Rough figures, taken from calculations and perturbed at random.

Approximate r²SCAN predicts the energy to transfer the dopant from the Si<sub>0.75</sub>Ge<sub>0.25</sub> interior to the interface for the Si<sub>0.75</sub>Ge<sub>0.25</sub>/Si(001) interface containing Br interstitials (1.69×10¹⁴ atoms/cm²) (remark: the alloy is an ordered stand-in) to be -0.03 eV.
[approximate r2SCAN+rVV10 with HSE06 band edges] The conduction band offset (BiOBr relative to MoTe<sub>2</sub>) for a BiOBr/MoTe<sub>2</sub> heterobilayer is about -1.5 eV.
System: Va<sub>Ti</sub>-mediated Zr<sub>Ti</sub> diffusion in hcp titanium; functional: approximate r²SCAN; solute-vacancy binding energy (positive = attractive): 0.27 eV.
The approximate r²SCAN result for the energy to transfer the dopant from the Si<sub>0.5</sub>Ge<sub>0.5</sub> interior to the interface of the Si<sub>0.5</sub>Ge<sub>0.5</sub>/Si(110) interface containing Li interstitials (0.6×10¹⁴ atoms/cm²) (remark: the alloy is an ordered stand-in) is 0.03 eV.
This section concerns a (10-13) grain boundary in Ru with O in hole 1 and O in hole 3, whose energy of segregation per defect in approximate r²SCAN is -1.65 eV.
Turning to Ga_Si in the film at the a-Ti<sub>0.50</sub>Si<sub>0.50</sub>/Si interface (wide sample 3, site 20, coordination: 6 Ti, 4 Si), the approximate HSE06 + spin-orbit coupling electron injection barrier shift amounts to about -0.1 eV.
Note on In_Ge or In_Si at the Ge/Si(001) interface (1.69×10¹⁴ atoms/cm²): E(impurity in Ge) − E(impurity in Si) with approximate r²SCAN is -0.64 eV.
The binding energy E<sub>b</sub> (neutral defects, energy released on pairing) obtained with approximate HSE for the (La<sub>Sr</sub>–Va<sub>Ti</sub>) defect complex in tetragonal strontium titanate (remark: sensitive to the host's soft mode; the perfect host can distort, which the reference lacks; the host may rearrange around La_Sr–v_Ti(0); La_Sr–v_Ti can rearrange into a lower defect; the host may rearrange around v_Ti(0); v_Ti can rearrange into a lower defect) is 2.75 eV.
Note that the approximate r²SCAN dopant energy difference (Si<sub>0.5</sub>Ge<sub>0.5</sub> interior minus Si interior) for substitutional Sn on Ge or Si sites at the Si<sub>0.5</sub>Ge<sub>0.5</sub>/Si(111) interface (1.95×10¹⁴ atoms/cm²) (remark: the alloy is an ordered stand-in) is about -0.01 eV.
Estimated binding energy E<sub>b</sub> (p-type limit, E<sub>F</sub> = E<sub>v</sub>, energy released on pairing) for the (F<sub>O</sub>–Si<sub>Ga</sub>) defect complex in InGaZnO<sub>4</sub> (IGZO) (P2/m, chemically ordered alloy) (approximate HSE): about -0.4 eV.
Approximate r²SCAN lowest energy found relative to the nearest-neighbour configuration for defects 4.4 Å apart in charge state 0 for the (In<sub>Ga</sub>–S<sub>O</sub>) defect complex in β-gallium oxide: about 0.0 eV.
Note on Ca interstitial migration in InP (indium phosphide) (2+ charge state): energy barrier for three-dimensional migration with approximate HSE is 1.3 eV.
The approximate HSE data give the binding energy E<sub>b</sub> (Fermi level at the host's own trapped hole's level, energy released on pairing) for the (Ca<sub>Hf</sub>–F<sub>O</sub>) defect complex in monoclinic hafnium oxide (P2<sub>1</sub>/c) (remark: the host may rearrange around Ca_Hf–F_O(+1); the host may rearrange around Ca_Hf(0)) as 0.76 eV.
Here the valence band offset (Al<sub>0.875</sub>Ga<sub>0.125</sub>Sb relative to InAs) for Al0.875Ga0.125Sb/InAs on InAs(001) is given by approximate HSE06 + spin-orbit coupling as about 0.2 eV.
For the energy to transfer the dopant from the In<sub>0.25</sub>Ga<sub>0.75</sub>N interior to the interface for Ga- or In-site Fe at the In<sub>0.25</sub>Ga<sub>0.75</sub>N-on-GaN(0001) interface (2.85×10¹⁴ atoms/cm²) (remark: a nearly equal site gives another shift), the approximate r²SCAN value is about 0.00 eV.
